Learned estimates of DFT results (not calculations)

| formula | space group | case | theory | remark | result |
|---|---|---|---|---|---|
| P63/mmc PdTe(10-10) on F-43m YPdK(100) | - | - | ML-r2SCAN+rVV10 with HSE06 band edges | this method failed a lab check | Schottky barrier height for electrons 0.74 eV |
| TiN(001) on top of HfSiO4(101) | - | - | ML-r2SCAN+rVV10 | this method failed a lab check | separation work 1.28 J/m^2 |
| Ga2Al2Pd3 | R-3m, No. 166 | - | ML-r2SCAN | - | predicted band-gap energy 0.00 eV |
| CuTeP2 | P4/nmm, No. 129 | - | ML-r2SCAN | without LO-TO splitting | highest Γ-point phonon frequency 363 cm^-1 |
| NiErGe2 | Immm, No. 71 | - | ML-r2SCAN | - | average linear thermal expansion coefficient at 300 K 12.0 10⁻⁶/K |
| amorphous S53Ga29Si18 oxide | - | - | ML-r2SCAN | a learned potential made the glass | static relative permittivity εr 5.51 |
| Al7Mn3Sc3Si5 | P6_3/mmc, No. 194 | - | ML-r2SCAN | - | predicted band-gap energy 0.00 eV |
| Au2Ge2O7(131) surface | Fdd2, No. 43 | - | ML-r2SCAN | - | E_vac − E_VBM 7.20 eV |
| 63.1SiO2–19Al2O3–17.9SrO glass (mol%) | - | - | an ML model of a learned potential | - | mass density 2.74 g/cm3 |
| MgAl2O4(100) [Fd-3m]/Ag2BaGeS4(001) [I-42m] | - | - | ML-r2SCAN+rVV10 | this method failed a lab check | ideal work of separation (W_sep) 1.22 J/m^2 |
| KNdTi2O6 | Pmc21 | (100) surface, from the bulk band edges | ML-HSE06 | 4f levels left out | E_vac − E_VBM 5.65 eV |
| SnCoZn2S4 | I-42m, No. 121 | migration of the Zn vacancy, ion charge: 1, path: the easiest | ML-HSE06 on a learned potential's paths | - | migration energy 1.17 eV |
| AlV4C4(001) surface | I4/m, No. 87 | - | ML-r2SCAN | - | electron work function 4.19 eV |
| PdY | P4/mmm, No. 123 | - | ML-r2SCAN | - | modulus of elasticity in shear 32.4 GPa |
| TlMgInS3 | Cc | (010) surface | ML-r2SCAN+rVV10 | - | E_vac − E_VBM 5.98 eV |
| Co2YTe | Fm-3m, No. 225 | - | ML-r2SCAN | - | formation energy per atom -0.16 eV per atom |